## LaTl2RbS3 [P21/m, No. 11]
ML-r²SCAN+rVV10 shifted to the HSE06 gap results
threshold energy for direct absorption of 1 per micrometer: 2.7 eV

## CsIr2As2 [I4/mmm]
ML-r²SCAN results
net magnetization: 0.00 μB per atom